Surrogate-model predictions

We ran ML-predicted HSE06 on Co_i-Be_i in silicon and found that its E_bind (positive means attraction) for (Be_i–Co_i)[+] formed from Be_i[0] + Co_i[+] is 0.59 eV.
When V_Sr-Li_Ti in antiferrodistortive strontium titanate is calculated with ML-predicted HSE06, the E_bind (positive means attraction) for (Li_Ti–V_Sr)[3-] formed from Li_Ti[-] + V_Sr[2-] is 0.25 eV.
We ran estimated HSE06 on Zn_In-Na_In in bixbyite indium oxide and found that its E_bind (positive means attraction) for neutral defects is 1.36 eV.
When Al on Zr's site next to interstitial C in monoclinic ZrO2 [P21/c] is calculated with estimated HSE06, the E_bind (positive means attraction) for neutral defects is 3.72 eV.
When Fe on Ga's site next to Zn on Ga's site in CuAu-I ordered InGaAs2 [P-4m2] (an ordered alloy) is calculated with surrogate HSE06, the E_bind (positive means attraction) for EF at midgap is 0.01 eV.
When Na_Al-Li_Al in α-alumina is calculated with surrogate HSE06, the E_bind (positive means attraction) for (Li_Al–Na_Al)[0] formed from Li_Al[0] + Na_Al[0] is 1.8 eV.
When Na_i-Ca_Ge in argutite (germanium dioxide) is calculated with estimated HSE06, the E_bind (positive means attraction) for (Ca_Ge–Na_i)[-] formed from Ca_Ge[2-] + Na_i[+] is 1.06 eV.
We ran ML-HSE06 on Be_i-Sn_Si in alpha-quartz silica [P3221, no. 154] and found that its E_bind (positive means attraction) for (Sn_Si–Be_i)[0] formed from Sn_Si[0] + Be_i[0] is 2.16 eV.